Machine-learning estimates, not calculations

Within ML-predicted DFT-HSE06, a complex of a substitutional C impurity at the O site and a substitutional W impurity at the Sr site in antiferrodistortive STO (remark: shallow levels aren't counted) is found to have a (+7/+6) thermodynamic transition level above the valence band edge of 1.86 eV.
Sb on Zr's site next to W on Zr's site in monoclinic ZrO2 in P21/c was studied in ML-DFT-HSE06 (remark: shallow levels aren't counted), where its (-1/-2) thermodynamic transition level above the valence band edge equals 4.99 eV.
A complex of a substitutional K impurity at the B site and a substitutional Nb impurity at the B site in hexagonal boron nitride was studied in estimated DFT-HSE06 (remark: shallow levels aren't counted), where its (+1/0) thermodynamic transition level above the valence band edge equals 1.67 eV.
A complex of a substitutional Ni impurity at the Zn site and a missing Zn atom in ZnO (zinc(II) oxide) was studied in surrogate DFT-HSE06 (remark: shallow levels aren't counted), where its (0/-1) thermodynamic transition level above the valence band edge equals 1.05 eV.
S on Te's site next to W on Zn's site in ZnTe in F-43m was studied in ML-estimated DFT-HSE06 (remark: shallow levels aren't counted), where its (+1/0) thermodynamic transition level above the valence band edge equals 0.85 eV.
Within surrogate DFT-HSE06, a complex of a substitutional B impurity at the Zr site and a substitutional N impurity at the O site in ordered Hf0.5Zr0.5O2 in Pc, no. 7 (ordered mixed crystal) (remark: shallow levels aren't counted) is found to have a (+1/-2) thermodynamic transition level above the valence band edge of 2.49 eV.
Within ML-DFT-HSE06, a complex of a substitutional Mo impurity at the Hf site and a substitutional Te impurity at the O site in monoclinic hafnia (remark: shallow levels aren't counted) is found to have a (+6/+4) thermodynamic transition level above the valence band edge of 0.9 eV.
Within ML-predicted DFT-HSE06, a complex of a substitutional O impurity at the Te site and a substitutional Ti impurity at the Cd site in CdTe (cadmium telluride) (remark: shallow levels aren't counted) is found to have a (+2/+1) thermodynamic transition level above the valence band edge of 0.71 eV.
Within ML-estimated DFT-HSE06, In on Ti's site next to interstitial F in anatase TiO2 in I41/amd (remark: shallow levels aren't counted) is found to have a (0/-2) thermodynamic transition level above the valence band edge of 1.23 eV.
A complex of a substitutional Sr impurity at the W site and a substitutional Zn impurity at the W site in 2H-tungsten diselenide was studied in surrogate DFT-HSE06 (remark: shallow levels aren't counted), where its (+1/0) thermodynamic transition level above the valence band edge equals 0.01 eV.
Within estimated DFT-HSE06, a complex of a substitutional K impurity at the Si site and a substitutional Mg impurity at the Si site in β-silicon nitride (remark: shallow levels aren't counted) is found to have a (-1/-2) thermodynamic transition level above the valence band edge of 2.03 eV.
Within ML-predicted DFT-HSE06, interstitial F next to interstitial Mn in 4H-SiC in P63mc (remark: shallow levels aren't counted) is found to have a (0/-1) thermodynamic transition level above the valence band edge of 2.62 eV.
A complex of a substitutional B impurity at the Ga site and a substitutional Ni impurity at the Ga site in monoclinic gallium(III) oxide was studied in ML-DFT-HSE06 (remark: shallow levels aren't counted), where its (0/-1) thermodynamic transition level above the valence band edge equals 1.6 eV.
Hf on Si's site next to Sc on Si's site in α-quartz SiO2 in P3221 was studied in surrogate DFT-HSE06 (remark: shallow levels aren't counted), where its (0/-1) thermodynamic transition level above the valence band edge equals 1.92 eV.
Within estimated DFT-HSE06, Si on In's site next to interstitial C in zinc-blende InP in F-43m (remark: shallow levels aren't counted) is found to have a (+1/0) thermodynamic transition level above the valence band edge of 0.88 eV.
A complex of a substitutional I impurity at the Ge site and a Be interstitial in zinc-blende Si0.5Ge0.5 (ordered mixed crystal) was studied in ML-predicted DFT-HSE06 (remark: shallow levels aren't counted), where its (+1/0) thermodynamic transition level above the valence band edge equals 1.01 eV.
Mn on Al's site next to interstitial Co in wurtzite AlN in P63mc was studied in ML-estimated DFT-HSE06 (remark: shallow levels aren't counted), where its (+3/+2) thermodynamic transition level above the valence band edge equals 0.23 eV.
Within estimated DFT-HSE06, Fe on Ga's site next to interstitial vanadium (V, which isn't a vacancy) in wurtzite GaN in P63mc (remark: shallow levels aren't counted) is found to have a (+1/0) thermodynamic transition level above the valence band edge of 2.37 eV.
Within ML-estimated DFT-HSE06, a complex of an Ag substitutional and an Al substitutional in Si (silicon) (remark: shallow levels aren't counted) is found to have a (0/-1) thermodynamic transition level above the valence band edge of 0.62 eV.
Within surrogate DFT-HSE06, a complex of a substitutional Zr impurity at the Ca site and a H interstitial in CaF2 (calcium fluoride) in Fm-3m, no. 225 (remark: shallow levels aren't counted) is found to have a (0/-1) thermodynamic transition level above the valence band edge of 8.57 eV.
A complex of a substitutional Sc impurity at the In site and a substitutional Si impurity at the O site in InGaZnO4 (IGZO) in P2/m, no. 10 (ordered mixed crystal) was studied in estimated DFT-HSE06 (remark: shallow levels aren't counted), where its (+6/+4) thermodynamic transition level above the valence band edge equals 1.07 eV.
A complex of a substitutional La impurity at the W site and a substitutional Y impurity at the W site in tungstenite (tungsten disulphide) in P63/mmc, no. 194 was studied in ML-DFT-HSE06 (remark: shallow levels aren't counted), where its (0/-1) thermodynamic transition level above the valence band edge equals 0.51 eV.
A complex of a substitutional N impurity at the O site and a Ni interstitial in θ-aluminum oxide was studied in ML-predicted DFT-HSE06 (remark: shallow levels aren't counted), where its (+1/0) thermodynamic transition level above the valence band edge equals 3.11 eV.
Within estimated DFT-HSE06, a complex of a substitutional Na impurity at the Si site and a substitutional Ta impurity at the Hf site in HfSiO4 (hafnium orthosilicate) in I41/amd, no. 141 (remark: shallow levels aren't counted) is found to have a (+1/0) thermodynamic transition level above the valence band edge of 1.22 eV.
A complex of a substitutional Zn impurity at the Ga site and a Ni interstitial in CuAu-type In0.5Ga0.5As (ordered mixed crystal) was studied in ML-estimated DFT-HSE06 (remark: shallow levels aren't counted), where its (0/-1) thermodynamic transition level above the valence band edge equals 0.45 eV.
Within ML-estimated DFT-HSE06, a complex of a substitutional B impurity at the Ga site and a substitutional C impurity at the Ga site in GaAs (gallium(III) arsenide) (remark: shallow levels aren't counted) is found to have a (0/-1) thermodynamic transition level above the valence band edge of 1.26 eV.